| Crystal | Space group | Method | Result |
|---|---|---|---|
| triclinic Br2O5Zn2Zr2 | P-1, triclinic | ML-r²SCAN shifted to the HSE06 gap | predicted onset above band gap 0.291 eV |
| cubic BaBiCdO6Zr | F-43m, cubic | ML-DFT (r2SCAN) | lowest plasmon 0.7 eV |